Estimates for ideal, clean interfaces

According to ML-estimated r²SCAN+rVV10, R-3c Fe2O3(10-11) on P-31m CdAs2O6(10-12) has a work of separation of 0.85 J m⁻².